{"formula": "BaSrMgP2", "sg": "Cmc21", "xc": "ML-r2SCAN+rVV10", "phonon free energy Fph(100 K) [meV/atom]": 28.2}
{"formula": "Li2CdCoF6", "sg": "R3", "xc": "ML-r2SCAN+U", "net magnetization [Bohr magnetons per atom]": 0.282}
{"formula": "Ru2Ni3B6", "sg": "Cmmm", "xc": "ML-DFT-r2SCAN", "absorption cross section per particle volume (C_abs/V) for a small sphere immersed in water, 700 to 1350 nm [μm²/μm³]": 4.86}
{"formula": "KCeCu4Te5S", "sg": "Pm", "xc": "ML-r2SCAN+rVV10", "ν": 0.297}
{"formula": "Zr3Ru2Pd2As2Sb", "sg": "I-4m2", "xc": "ML-BEEF-vdW", "net magnetization [T]": 0.029}
{"formula": "Hf2TeSe6", "sg": "P6_3/m", "xc": "ML-r2SCAN+rVV10 shifted to the HSE06 gap", "predicted absorption edge offset above Eg [eV]": 0.276}
{"formula": "K2HgSiSe4", "sg": "I-42m", "xc": "ML-r2SCAN+rVV10 shifted to the HSE06 gap", "birefringence Δn at 589 nm": 0.32}
{"formula": "LaTaO4", "sg": "P2/c", "xc": "ML-DFT-r2SCAN", "maximum phonon frequency [cm^-1]": 829}
{"formula": "MnFe3Mo2(PO4)6", "sg": "P1", "xc": "ML-r2SCAN+U shifted to the HSE06 gap", "direct absorption onset at α = 10 μm⁻¹ [eV]": 3.25}
{"formula": "Ca2MgNi6Zn9", "sg": "P6/mmm", "xc": "ML-DFT-r2SCAN", "spectral reflectance R(λ) at 550 nm [%]": 53.0}
{"formula": "Co3ZnGe2", "sg": "P2_12_12_1", "xc": "ML-DFT-r2SCAN", "net magnetization [T]": 0.148}
{"formula": "Pd5AlSn", "sg": "P4/mmm", "xc": "ML-DFT-r2SCAN", "Fermi-level density of states [per eV per atom]": 0.285}